These calculated values have been blurred a little, so none is exact.

The E_seg per defect obtained with approximate r2SCAN (VASP, on a learned potential's structure, mesh ang: 32) for the Cu Σ5(310) GB with P inserted into cavity 1 is about -0.3 eV.
Applied to interstitial P (P(i)) diffusion in polar orthorhombic HfO2 (q=+5), approximate HSE06 gives the energy barrier for migration along [0 0 1] as 1.74 eV.
For a defect pair of Ti at the Hf position and N at the O position in ordered Hf0.5Zr0.5O2 (#7, ordered alloy phase) (remark: the host may rearrange around N_O–Ti_Hf(+5); the host may rearrange around N_O(+5); N_O(+5) may not be converged), the approximate HSE06 Eb for (N(O)-Ti(Hf))[+5] from N(O)[+5] + Ti(Hf)[0] (positive = bound) is 1.41 eV.
Here the metastable (+5/+4) charge transition level below the CBM for a defect pair of the O vacancy and N at the O position in cassiterite (SnO2) is given by approximate HSE06 as about 2.85 eV.
If you need the ΔΦBn for substitutional C on Ge site 1 (3 Ge and 1 Si neighbors) in the film of the amorphous Ti0.50(Si,Ge)0.50/Si0.5Ge0.5 contact (sample 17), approximate r2SCAN (VASP, relaxed) gives about -0.14 eV.
The value we adopt for the approximate r2SCAN (VASP, unrelaxed) E_seg (bulk → site) of substitutional Sb on Si site 4 (2 Ti and 3 Si neighbors) in layer 2 of the a-Ti0.50Si0.50/Si interface (sample 23) is -1.8 eV.
We report the approximate r²SCAN Ea for diffusion for the Ru–vacancy pair moving on the Al sublattice in fcc Al as about 3.03 eV.
For a system consisting of a defect pair of Ti at the Mg position and Ga at the Mg position in rocksalt MgO, the approximate PBE0 Eb for (Ga(Mg)-Ti(Mg))[+2] from Ga(Mg)[+1] + Ti(Mg)[+1] (positive = bound) is -0.1 eV.
Q: What is the approximate HSE06 with spin–orbit coupling ΔΦBn for P at film void site 2 (neighbors Zr ×3, Si ×3) in a-Zr0.50Si0.50/Si contact stack sample #2? A: 0.32 eV.
As for Bi replacing As at the interface between Al0.25Ga0.75As and the GaAs(001) substrate (areal density 1.56 × 10¹⁴ cm⁻²), the ΔE_seg (Al0.25Ga0.75As bulk → interface) with approximate HSE06 comes out at -0.05 eV.
As for the In0.125Al0.4375Ga0.4375As–gallium arsenide heterointerface (substrate: GaAs(001)), the conduction-band offset (GaAs minus In0.125Al0.4375Ga0.4375As) with approximate HSE06 with spin–orbit coupling comes out at -0.23 eV.
